These calculated values have been blurred a little, so none is exact

{"formula": "m-hafnium oxide", "case": "fluorine–nitrogen defect pair (F_O–N_O)", "xc": "approximate HSE06", "complex binding energy ((F_O–N_O)[3+] from F_O[+] + N_O[2+], positive means attraction) [eV]": 0.15}
{"formula": "wurtzite zinc oxide", "case": "gallium–silicon defect pair (Ga_Zn–Si_Zn)", "xc": "approximate HSE06", "complex binding energy (E_F = E_v + E_g/2, positive means attraction) [eV]": -1.14}